Surrogate-model predictions for materials that may not exist (not first-principles results):

At the ML-r2SCAN+rVV10 level, amorphous Ga25Si19Te56 (remark: a learned potential made the glass) shows a mean coordination of 3.1.
At the ML-r²SCAN level, amorphous Co79Nb12Zr9 (remark: a learned potential made the glass) shows a mean coordination of 12.5.
According to ML-r2SCAN+rVV10, amorphous H58Mo17B25 at 2.269 g/cm³ (remark: a learned potential made the glass; the potential biases the coordination) has a mean coordination of 5.6.
At the ML-r2SCAN+rVV10 level, amorphous As9Se57Te34 (remark: a learned potential made the glass) shows a mean coordination of 2.2.
According to ML-r²SCAN, amorphous Ni31Ti69 (remark: a learned potential made the glass) has a mean coordination of 12.4.
At the ML-r2SCAN+rVV10 level, amorphous Sn21Bi14Te65 (remark: a learned potential made the glass) shows a mean coordination of 3.1.
According to ML-r2SCAN+rVV10, amorphous Ge58Se10Te32 (remark: a learned potential made the glass) has a mean coordination of 3.2.
At the ML-r2SCAN+rVV10 level, amorphous Ge15In20S21Se44 (remark: a learned potential made the glass) shows a mean coordination of 3.1.
According to ML-r2SCAN+rVV10, amorphous Ge20Sb5Se75 (remark: a learned potential made the glass) has a mean coordination of 2.4.
At the ML-r2SCAN+rVV10 level, amorphous Sb24Ti46Se12S18 (remark: a learned potential made the glass) shows a mean coordination of 7.2.
At the ML-r²SCAN level, amorphous Co49Cu33Ta18 (remark: a learned potential made the glass) shows a mean coordination of 12.4.
At the ML-r2SCAN+rVV10 level, amorphous N34Nb66 (density 3.463 g/cm³) (remark: a learned potential made the glass; the potential biases the coordination) shows a mean coordination of 6.9.
According to ML-r²SCAN, amorphous Al58Si23Ta19 (remark: a learned potential made the glass) has a mean coordination of 10.8.
At the ML-r2SCAN+rVV10 level, amorphous Ag17S46Se37 (remark: a learned potential made the glass) shows a mean coordination of 2.9.
According to ML-r2SCAN+rVV10, amorphous Ge40Si16Te44 (remark: a learned potential made the glass) has a mean coordination of 3.1.
At the ML-r2SCAN+rVV10 level, amorphous As15Se18Si6Te61 (remark: a learned potential made the glass) shows a mean coordination of 2.4.
According to ML-r²SCAN, amorphous Co71P19Zr10 (remark: a learned potential made the glass) has a mean coordination of 12.0.
According to ML-r²SCAN, amorphous C8P66Pt26 (remark: a learned potential made the glass) has a mean coordination of 5.9.
At the ML-r2SCAN+rVV10 level, amorphous As10Ge22Se24Te44 (remark: a learned potential made the glass) shows a mean coordination of 2.6.
According to ML-r²SCAN, amorphous Ni61Ta10Zr29 (remark: a learned potential made the glass) has a mean coordination of 12.0.
According to ML-r2SCAN+rVV10, amorphous Zr24Sb71Al5 (remark: a learned potential made the glass) has a mean coordination of 5.9.
At the ML-r²SCAN level, amorphous B18Co15Fe53Nb14 (remark: a learned potential made the glass) shows a mean coordination of 12.2.
According to ML-r2SCAN+rVV10, amorphous Ga19S21Se38Si22 (remark: a learned potential made the glass) has a mean coordination of 2.9.
According to ML-r2SCAN+rVV10, amorphous Hf19Te81 (remark: a learned potential made the glass) has a mean coordination of 3.3.